Calculated results with some random noise added

Formula; Space group; System; Method; Remark; Result
wurtzite GaN; -; complex of a single Zn atom replacing Ga and a single Ga vacancy at nearest-neighbour separation; approximate HSE06; Zn_Ga–v_Ga can rearrange into a lower defect; transition level above valence band (-1/-2) 1.57 eV
corundum (Al2O3); -; substitutional Ca on the Al site directly beside one Hf atom in place of a host Al atom; approximate HSE06; -; pair binding energy for a Fermi level at mid-gap 0.35 eV
C; Fd-3m; interstitial C atom with a single S atom replacing C as its nearest neighbour; approximate HSE06; "the host may rearrange around S_C–C_i(0); the host may rearrange around S_C–C_i(-1)"; thermodynamic 0/-1 level above the valence band 4.66 eV
α-quartz SiO2; -; Zr substituting for Si in the first coordination shell of F substituting for O; approximate HSE06; -; binding energy (attraction positive) for F_O(-1) + Zr_Si(0) → F_O–Zr_Si(-1) 0.43 eV
MoS2; P63/mmc; Sn(i), q = 0, bulk 2H, unpaired electrons: 2; approximate r2SCAN; "r2SCAN's barrier changed by -0.24 eV from the smaller supercell to the larger, so it may not be converged in the cell's size; In r2SCAN, at the lowest form, 2.0 electrons are in levels that lie above the host's conduction edge or under 0.15 eV below it, so they may be the host's, and the defect may not hold this charge there; In r2SCAN, at the highest saddle, 1.0 electrons are in levels that lie above the host's conduction edge or under 0.15 eV below it, so they may be the host's, and the defect may not hold this charge there; If the spin changes on the way, to 0 unpaired electrons, the barrier in r2SCAN could be as low as 0.82 eV"; energy barrier for diffusion (excluding formation) (within the (0 0 1) plane) 0.83 eV
zinc-blende InP; F-43m; Se on P's site next to a vacancy of P; approximate HSE06; the host may rearrange around Se_P–v_P(0); binding energy (positive if they attract) (between neutral defects) 0.47 eV
cuprite Cu2O; -; Zn_Cu-V_O complex; approximate HSE06; -; binding energy (positive if they attract) (Zn_Cu(+1) + v_O(0) → Zn_Cu–v_O(+1)) 0.13 eV
monoclinic HfO2; -; W on Hf's site; approximate HSE06; -; ε(0/-1) above the valence band maximum 4.77 eV